# Neural-network predictions for possibly hypothetical materials

[ML-HSE06] rhombohedral Ag₃WAsSe₃(112̄0) (space group #160), from the bulk band edges: ionization potential (IP) = 4.77 eV
[ML-HSE06+SOC] In₀.₂₅Al₀.₂₅Ga₀.₅As₀.₇₅P₀.₂₅/AlP grown on AlP(110) (remark: this method failed a lab check): CBO (AlP relative to In₀.₂₅Al₀.₂₅Ga₀.₅As₀.₇₅P₀.₂₅) = -0.19 eV
[ML-r2SCAN] monoclinic Zr₃SiGe₆O₂₀(111̄) (space group #6): ionization potential (IP) = 7.59 eV
[ML-HSE06] orthorhombic copper zinc germanium sulfide (Cu₂ZnGeS₄) (space group #31), substitutional lithium on the zinc site (remark: further charges may be stable): (-/0) CTL above the VBM = 0.09 eV
[ML-r2SCAN with HSE06 band edges] Pt₃In/Ge(111) metal-semiconductor junction (remark: this method failed a lab check): electron injection barrier = 0.73 eV
[ML-LDA] Hf2MnFe3 (space group R-3m), (01-15) surface: workfunction = 4.25 eV
[ML-r2SCAN with HSE06 band edges] trigonal MgAlIO₆ (space group #163), interstitial iodine (remark: further charges may be stable): (0/+) CTL above the VBM = 3.19 eV
[an ML model of a dielectric-dependent hybrid+SOC] β-Al₁.₂₅In₀.₂₅Ga₀.₅O₃/β-(AlₓGa₁₋ₓ)₂O₃ (x = 0.75) grown on β-Al₀.₅In₀.₂₅Ga₁.₂₅O₃(010) (remark: this method failed a lab check): VBO (β-Al₁.₂₅In₀.₂₅Ga₀.₅O₃ relative to β-Al₁.₅Ga₀.₅O₃) = -0.01 eV
[ML-HSE06] CuIn2GaO5 (space group P-6m2): predicted electronic band gap = 1.42 eV
[ML-r2SCAN+rVV10] trigonal Te(101̄0) grown on perovskite Ti₃AlC(110), lattice match 4 (remark: this method failed a lab check): ideal work of separation (W_sep) = 3.60 J/m²
[ML-r2SCAN+rVV10] orthorhombic YGe(001) grown on hexagonal WC(101̄1), lattice match 4 (remark: this method failed a lab check): ideal work of separation (W_sep) = 2.95 J/m²
[ML-r2SCAN] monoclinic K₃GaTe₃ (space group #14): εs = 8.4